{"formula": "GaMgPt", "sg": "Pnma", "xc": "ML-r2SCAN", "remark": "without LO-TO splitting", "highest zone-center phonon [cm⁻¹]": 260}
{"formula": "Ga5S9Te6V10", "sg": "Fmm2", "xc": "ML-PBEsol", "bulk modulus [GPa]": 78}